Estimated by a model fitted to DFT

| Compound | Theory | Remark | Interfacial work of separation [J m-2] |
|---|---|---|---|
| CuGaO2(01-12) with an AlN(10-10) overlayer | ML-r2SCAN+rVV10 | - | 1.5 |
| V3Sb(110) with a Ni3P(110) overlayer | ML-r2SCAN+rVV10 | - | 4.7 |
| KLuS2(10-11) with a ZnF2(100) overlayer | ML-r2SCAN+rVV10 | - | 0.8 |
| rhombohedral MoS2(0001) with a KMgH3(110) overlayer | ML-r2SCAN+rVV10 | - | 0.3 |
| MgAl2C2(0001) with a ZrB2(10-11) overlayer | ML-r2SCAN+rVV10 | this method failed a lab check: work of separation | 2.3 |
| Cu3Au(111) on TiSi-terminated Ti5Si3(0001) (Mn5Si3 structure) | ML-r2SCAN+rVV10 | this method has passed no lab check, and failed one on pairs that react | 2.8 |
| SrHfO3(010) with a t-HfO2(001) overlayer | ML-r2SCAN+rVV10 | - | 1.9 |
| Th(100) with a ZrTe(10-10) overlayer | ML-r2SCAN+rVV10 | - | 1.6 |
| P63/mmc MoTe2(0001) on Fm-3m PbSe(110) | ML-r2SCAN+rVV10 | - | 0.4 |
| KNbO3(010) with an InP(110) overlayer | ML-r2SCAN+rVV10 | - | 0.9 |
| Cmcm V2B3(010) on Fm-3m TaN(100) | ML-r2SCAN+rVV10 | - | 6 |
| Hf5Si3(0001) with a SrTl(100) overlayer | ML-r2SCAN+rVV10 | - | 2.4 |
| Pt(111) on LiGaO2(100) (β-NaFeO2 structure) | ML-r2SCAN+rVV10 | this method failed a lab check: a work of adhesion's change between two substrates | 2 |
| Ga2AsP(112) [zincblende (110)] with a FeCo(110) overlayer | ML-r2SCAN+rVV10 | this method failed a lab check: work of separation | 2.5 |
| BaSnO3(110) with a Tc(10-10) overlayer | ML-r2SCAN+rVV10 | this method failed a lab check: work of separation | 2.4 |
| SrNiF6(10-10) with a TaTe4(100) overlayer | ML-r2SCAN+rVV10 | this method failed a lab check: work of separation | 0.6 |